Estimated by a model fitted to DFT

| Compound | System | Method | Binding energy (positive if they attract) (Cl_O(-1) + Ti_Cu(+1) → Cl_O–Ti_Cu(0)) [eV] |
|---|---|---|---|
| cuprite (Cu2O) | Ti substitutional on Cu complexed with a Cl substitutional on O (TiCu–ClO) | ML-HSE | 0.85 |